Machine-learning estimates, not calculations

[ML-HSE06] ZnTe [F-43m], Si migration by the interstitial mechanism, zinc-blende, charge 0: migration barrier = 0.62 eV
[ML-estimated HSE06] ZnO [P63mc], Ge migration by the interstitial mechanism, wurtzite, charge 0: migration barrier = 0.85 eV